{"compound": "Ba2ScTaO6", "space_group": "Fm-3m", "system": "N on O's site", "method": "ML-DD-RSH-CAM", "remark": "further charges may be stable", "acceptor level (−/0) above Ev [eV]": 2.69}
{"compound": "Mg6Co3IrPt8Au", "space_group": "Immm", "method": "ML-DFT-r2SCAN", "plasma frequency ωp [eV]": 3.99}
{"compound": "dysprosium(III) sulfide (Dy2S3)", "space_group": "Ia-3", "method": "ML-PBE0", "formation enthalpy [eV/atom]": -2.36}
{"compound": "Co23OsPt8 intermetallic", "space_group": "Amm2", "method": "ML-DFT-r2SCAN", "estimated band gap [eV]": 0.00}